Machine-learning estimates, not calculations

[ML-predicted HSE06] alpha-Al2O3 [R-3c], magnesium substitutional on aluminum next to a vanadium interstitial (remark: shallow levels aren't counted): transition level above valence band (+1/0) = 4.67 eV
[ML-HSE06] α-quartz SiO2, Lu_Si substitutional defect next to the N interstitial: fixed-charge binding energy for Lu_Si(0) + N_i(+1) → Lu_Si–N_i(+1) = 2.09 eV
[ML-r2SCAN] SiC [P63mc], Ba migration by the interstitial mechanism, 4H, charge +2: diffusion barrier = 1.87 eV
[surrogate HSE06] monoclinic HfO2 [P21/c], Al on Hf's site next to Lu on Hf's site: binding energy with the Fermi level at mid-gap = -0.01 eV
[ML-estimated HSE06] alpha-GaN, F interstitial paired with the C interstitial at nearest-neighbour distance: association energy for C_i(+2) + F_i(0) → C_i–F_i(+2) = 1.81 eV
[surrogate HSE06] HfZrO4 [Pc], complex of a vacancy on the Hf sublattice and the B-on-Zr substitution at nearest-neighbour separation, an ordered alloy: binding energy, neutral complex from neutral partners = 1.18 eV
[estimated HSE06] wurtzite AlN, vacancy of Al next to interstitial K: complex binding energy with E_F at the conduction band's bottom = 3.45 eV
[surrogate HSE06] zinc-blende SiGe, Ga substituting for Si immediately neighbouring La occupying one Si site, an ordered alloy: stabilization energy of the pair in Ga_Si(-1) + La_Si(0) → Ga_Si–La_Si(-1) = 0.1 eV
[surrogate r2SCAN] rutile GeO2, C_Ge–V_Ge pair carrying total charge -4: migration energy = 2.67 eV
[ML-predicted HSE06] zinc-blende GaAs, C on As's site next to Ti on Ga's site: association energy for C_As(-1) + Ti_Ga(+1) → C_As–Ti_Ga(0) = 0.37 eV
[surrogate HSE06] baddeleyite (ZrO2), one Y atom in place of a host Zr atom in the first coordination shell of a vacancy left by a missing Zr atom (remark: shallow levels aren't counted): ε(-1/-3) referenced to the valence band edge = 2.14 eV
[estimated HSE06] zinc-blende GaP, vacancy left by a missing P atom with Ni at an interstitial site as its nearest neighbour (remark: shallow levels aren't counted): 0/-1 thermodynamic level (from VBM) = 1.06 eV
[ML-predicted HSE06] h-BN [P63/mmc], nearest-neighbor pair of Zn at a B site and C replacing a N atom: binding energy with the Fermi level at mid-gap = -0.24 eV